Machine-learning estimates, not calculations

1. zinc-blende indium monophosphide [#216], interstitial N (N_{i}) diffusion, q=-1: ML-predicted r2SCAN migration barrier 1.58 eV
2. α-Al2O3 [R-3c], Cl on O's site next to interstitial C: ML-estimated HSE06 (remark: shallow levels aren't counted) trap level E_t − E_v (2+/+) 3.43 eV
3. 3C-SiC [F-43m], P on C's site next to Se on Si's site: ML-estimated HSE06 complex binding energy (isolated defects minus complex) for P_{C}⁺ + Se_{Si}⁺ + 2 e⁻ ⇌ (P_{C}-Se_{Si})⁰ 0.51 eV
4. 2H-tungsten(IV) selenide, pair made of substitutional F on the Se site and substitutional Ti on the W site: estimated HSE06 (remark: shallow levels aren't counted) trap level E_t − E_v (0/-) 0.26 eV
5. monoclinic hafnium(IV) oxide [#14], pair made of substitutional Mg on the Hf site and the Ni interstitial: ML-predicted HSE06 complex binding energy (isolated defects minus complex) for Mg_{Hf}²⁻ + Ni_{i}⁺ ⇌ (Mg_{Hf}-Ni_{i})⁻ 1.34 eV
6. rhombohedral lanthanum aluminium oxide [#167], pair made of substitutional Mn on the La site and the Be interstitial: ML-HSE06 complex binding energy (isolated defects minus complex) for Mn_{La}⁰ + Be_{i}²⁺ ⇌ (Mn_{La}-Be_{i})²⁺ 0.99 eV
7. 2H-tungsten(IV) sulfide [#194], pair made of substitutional Ag on the W site and a S monovacancy: estimated HSE06 (remark: shallow levels aren't counted) trap level E_t − E_v (-/2-) 1.06 eV
8. rutile germanium(IV) oxide [#136], V_{O}-mediated N_{O} diffusion, q=+3: ML-estimated HSE06 migration barrier 2.35 eV